ML estimates for real and hypothetical materials (not simulated directly).

When the CdBaPF(10-10) surface (P6₃mc, #186) (from the bulk band edges) is calculated with ML-HSE06 hybrid DFT, the E_vac − E_VBM is 3.83 eV.

When a Sr antisite on the Zn site (Sr_Zn) in Zn₃Ca₂SrAsP₂F₃ (P-1, #2) (in the growth that favours it most) is calculated with ML-r2SCAN with HSE06 band edges (remark: further charges may be stable), the energy of defect formation with the Fermi level at the gap centre is 2.21 eV.

We ran ML-DD-RSH-CAM on Zr on As's site in Sr3(AsO4)2 (R-3m) (remark: further charges may be stable) and found that its trap level E_t − E_v (0/1-) is 3.16 eV.

When Mg at the Ga position (Mg_Ga) in ordered In₀.₇₅Ga₀.₂₅As (P-43m, #215) is calculated with ML-r2SCAN+rVV10 with HSE06 band edges (remark: further charges may be stable), the trap level E_t − E_v (1+/0) is 0.01 eV.